These calculated values have been blurred a little, so none is exact

## monoclinic hafnia (P21/c), pair made of an yttrium dopant on a hafnium site and an yttrium dopant on a hafnium site
approximate HSE06 hybrid DFT results
remark: the host may rearrange around Y_Hf–Y_Hf(+1)
ε(+1/0) − Ev: 0.38 eV

## α-quartz silica (P3221), pair made of a silicon vacancy and interstitial lithium
approximate HSE06 hybrid DFT results
remark: the atom fills the vacancy; v_Si–Li_i(-3) may not be converged
ε(−2/−3) − Ev: 5.08 eV

## 4H-silicon carbide, pair made of a phosphorus dopant on a carbon site and a silicon vacancy
approximate HSE06 hybrid DFT results
remark: P_C–v_Si can rearrange into a lower defect
ε(−2/−3) − Ev: 2.66 eV

## ordered Hf0.5Zr0.5O2 (Pc), pair made of a fluorine dopant on an oxygen site and a zirconium vacancy, compositionally ordered alloy
approximate HSE06 hybrid DFT results
remark: F_O–v_Zr(+1) can rearrange into a lower defect; the host may rearrange around F_O–v_Zr(+1); the host may rearrange around F_O–v_Zr(0); F_O–v_Zr can rearrange into a lower defect
ε(+1/0) − Ev: 1.3 eV

## monoclinic gallium(III) oxide, pair made of an iron dopant on a gallium site and interstitial hydrogen
approximate HSE06 hybrid DFT results
ε(+2/+1) − Ev: 0.16 eV

## baddeleyite (zirconium dioxide), pair made of a nitrogen dopant on an oxygen site and a titanium dopant on a zirconium site
approximate HSE06 hybrid DFT results
remark: N_O–Ti_Zr(+5) may not be converged
ε(+5/+4) − Ev: 0.67 eV

## diamond cubic Si (Fd-3m), Ga on Si's site next to Se on Si's site
approximate HSE06 hybrid DFT results
remark: at or just beyond a band edge in HSE06
ε(0/−1) − Ev: 1.36 eV

## hafnon (hafnium silicate), hafnium vacancy
approximate HSE06 hybrid DFT results
remark: the host may rearrange around v_Hf(+1)
ε(+1/0) − Ev: 1.33 eV